Estimates for ideal, clean interfaces

We ran ML-predicted r²SCAN+rVV10 on P63/mmc Ti2GaN(0001) on Cmcm BaPd(010) and found that its work per unit area to separate the interface into two free surfaces is 1.4 J/m².
When a film of LiPd(10-11) on ZnO(10-10) is calculated with ML-predicted r²SCAN+rVV10 (remark: this method failed a lab check: work of separation), the work per unit area to separate the interface into two free surfaces is 1.8 J/m².